Properties predicted by machine learning for possibly hypothetical materials (not first-principles results).

When Li2SrCdBr6 (R3) is calculated with ML-r2SCAN+rVV10, the me* (∥ ab) is 0.47 mₑ.
We ran ML-r2SCAN meta-GGA on Co2Si3Te3 (R-3) and found that its band gap Eg neglecting spin-orbit coupling (r2SCAN) is 0.86 eV.